Calculated results with some random noise added

Task: estimate the approximate HSE06 result for W replacing a Hf atom beside a Si atom occupying a Hf site in monoclinic HfO2 (space group P21/c) (remark: some electrons of Si_Hf(-2) may be the host's own; some electrons of W_Hf(-3) may be the host's own).
Answer: binding energy at E_F = the conduction band's bottom -0.74 eV

Q: What does approximate HSE06 give for C at a site normally held by Al directly beside Ti substituting for Al in α-Al2O3 (remark: C_Al–Ti_Al(0) has rearranged away from the named sites)?
A: The binding energy of the pair in charge state 0 is 1.49 eV.